Machine-learning estimates, not calculations

P6/mmm HfB2(0001) on Fm-3m HfB12(111); estimated r²SCAN+rVV10; interfacial work of separation 9.2 J/m^2
hexagonal LaCu2(10-11) deposited on trigonal Ta2C(0001); estimated r²SCAN+rVV10; interfacial work of separation 3.24 J/m^2
Fm-3m Co(100) on P61 In2Se3(10-10); estimated r²SCAN+rVV10 (remark: this method failed a lab check: work of separation); interfacial work of separation 1.94 J/m^2
α-Pt2Si(100) deposited on cubic AlAs(110); estimated r²SCAN+rVV10 (remark: this method failed a lab check: work of separation); interfacial work of separation 1.88 J/m^2
antiperovskite Na3OCl(110) deposited on rhombohedral RbNdSe2(10-14); estimated r²SCAN+rVV10; interfacial work of separation 0.72 J/m^2
Rh(001)/TaN-terminated Ta2N(10−11); estimated r²SCAN+rVV10 (remark: this method has passed no lab check, and failed one on pairs that react); interfacial work of separation 4.17 J/m^2
tetragonal NbP(101) deposited on orthorhombic LiC(101); estimated r²SCAN+rVV10 (remark: this method failed a lab check: work of separation); interfacial work of separation 0.98 J/m^2
P63/mmc Mg(0001) on P42/mnm TaO2(110); estimated r²SCAN+rVV10; interfacial work of separation 1.6 J/m^2
B2 PrMg(100) deposited on tetragonal Cu2CdSiTe4(001); estimated r²SCAN+rVV10 (remark: this method failed a lab check: work of separation); interfacial work of separation 2.23 J/m^2
orthorhombic YGe3(010) deposited on orthorhombic Sc2Te3(001); estimated r²SCAN+rVV10 (remark: this method failed a lab check: work of separation); interfacial work of separation 1.15 J/m^2
Pm-3m HoRh(110) on P63/mmc Re(0001); estimated r²SCAN+rVV10; interfacial work of separation 3.74 J/m^2
orthorhombic Ba2ZnBi2(011) deposited on monoclinic HgCdO2(11-1); estimated r²SCAN+rVV10; interfacial work of separation 1.12 J/m^2
orthorhombic HfSi2(021) deposited on rhombohedral PdCoO2(01-12); estimated r²SCAN+rVV10; interfacial work of separation 2.42 J/m^2
fcc Al(100) deposited on CrB-type NiB(110); estimated r²SCAN+rVV10; interfacial work of separation 3.25 J/m^2
D03 Fe3Si(100) deposited on cubic Si(110); estimated r²SCAN+rVV10 (remark: this method failed a lab check: work of separation); interfacial work of separation 3.84 J/m^2
rock-salt TbAs(100) deposited on tetragonal Ba2CaWO6(110); estimated r²SCAN+rVV10 (remark: this method failed a lab check: work of separation); interfacial work of separation 1.46 J/m^2
tetragonal TiGa3(112) deposited on wolframite InNbO4(110); estimated r²SCAN+rVV10 (remark: this method failed a lab check: work of separation); interfacial work of separation 1.43 J/m^2
Cu3Au(111)/VB(111); estimated r²SCAN+rVV10 (remark: this method has passed no lab check, and failed one on pairs that react); interfacial work of separation 3.27 J/m^2
Pmmn CuTe(001) on P-3m1 MgBr2(0001); estimated r²SCAN+rVV10 (remark: this method failed a lab check: work of separation); interfacial work of separation 0.21 J/m^2
orthorhombic Pd7Se4(110) deposited on hexagonal Ru(10-10); estimated r²SCAN+rVV10; interfacial work of separation 3.39 J/m^2
tetragonal Zr3Te(100) deposited on hexagonal BaAg5(10-10); estimated r²SCAN+rVV10; interfacial work of separation 1.96 J/m^2
Pb(111)/W-terminated W2B(001); estimated r²SCAN+rVV10 (remark: this method has passed no lab check, and failed one on pairs that react); interfacial work of separation 2.57 J/m^2
WC-type MoP(10-10) deposited on orthorhombic LaInO3(100); estimated r²SCAN+rVV10 (remark: this method failed a lab check: work of separation); interfacial work of separation 1.36 J/m^2
CsCl-type YbPd(111) deposited on L12 Ni3Si(111); estimated r²SCAN+rVV10; interfacial work of separation 3.23 J/m^2